# Surrogate-model predictions for possibly hypothetical materials

compound	symmetry	case	functional	remark	result
La2O2Te(103) covered by ErMg(100), fit 4	-	-	ML-r2SCAN+rVV10	this method failed a lab check	W_sep 1.30 J/m²
tetragonal Hg2SnSe4	I-4	(112) face	ML-RPBE	-	Ead of C using RPBE 4.27 eV